Surrogate-model predictions for real and hypothetical materials (not first-principles results).

Within ML-r2SCAN, AgSr4YAs4 (Pmc21, #26) is found to have an energy of formation of -1.3 eV/atom. Sr3VO5 (P4/mmm, #123) was studied in ML-r2SCAN+rVV10, where its shear modulus equals 64 GPa. Within ML-r2SCAN, amorphous SiO2/HfO2 with an oxide layer of 50% Ge and 50% W (remark: a learned potential made the glass; this method failed a lab check; the HfO2 is largely crystalline) is found to have a threshold shift of -0.20 V. La6CuPd4Pt4Au15 (Cmmm, #65) was studied in ML-r2SCAN, where its plasma frequency equals 3.3 eV. amorphous Bi–Ga–Ti–O (29.8 at.% Bi, 5.5 at.% Ga, 3.9 at.% Ti and 60.8 at.% O) was studied in ML-r2SCAN+rVV10 (remark: a learned potential made the glass), where its Young's modulus equals 50 GPa. Neutral V_Cu in Ca2Cu9Ir3 (C222, #21) (Cu-rich limit) was studied in ML-r2SCAN, where its defect formation energy equals 0.9 eV. Ti3Al2N2 (R-3m, #166) was studied in ML-r2SCAN+rVV10, where its shear modulus equals 106 GPa. Within ML-r2SCAN+rVV10, ordered BaTe0.5Se0.5 (Pmmn, #59) is found to have a mean electron mass of 0.4 m_e.